Surrogate-model predictions for known or invented materials (not calculations):

Within ML-r2SCAN+rVV10, SbMo$_2$O$_8$ [R32] is found to have a predicted bandgap of 0.00 eV.